Approximate values: calculated results with some random noise added.

For the complex binding energy (isolated defects minus complex) for neutral pair from neutral constituents of a defect pair of As substituting for Te and the H interstitial in sphalerite-type cadmium(II) telluride, approximate HSE06 yields about 2.43 eV.
The predicted complex binding energy (isolated defects minus complex) for neutral pair from neutral constituents for a defect pair of O substituting for C and P substituting for C in 4H-carborundum, using approximate HSE06, is about 0.8 eV.
The value we adopt for the approximate HSE06 complex binding energy (isolated defects minus complex) for neutral pair from neutral constituents of a defect pair of C substituting for O and the H interstitial in monoclinic zirconium(IV) oxide is about 3.1 eV.
System: Be on B's site next to C on B's site in h-BN (P63/mmc); functional: approximate HSE06; complex binding energy (isolated defects minus complex) for neutral pair from neutral constituents: 4.55 eV.
With the approximate HSE06 functional, the complex binding energy (isolated defects minus complex) for neutral pair from neutral constituents for a defect pair of Ge substituting for Si and the H interstitial in 4H-carborundum works out to -0.4 eV.
Going by approximate HSE06, the complex binding energy (isolated defects minus complex) for neutral pair from neutral constituents for Sr on La's site next to interstitial H in rhombohedral LaAlO3 (R-3c) should be about 5.5 eV.
We consider a defect pair of Hf substituting for Ga and Zn substituting for Ga in monoclinic gallium sesquioxide, for which the approximate HSE06 complex binding energy (isolated defects minus complex) for neutral pair from neutral constituents is 3.7 eV.
